Machine-learning estimates, not calculations

1. monoclinic HfO2, Sc on the Hf sublattice directly beside the Ta-on-Hf substitution: surrogate HSE06 E_B (neutral) 4.29 eV
2. 4H-SiC, Sb_C substitution beside gallium in place of one silicon atom: ML-HSE06 (remark: shallow levels aren't counted) CBM-referenced depth of ε(+1/0) 2.44 eV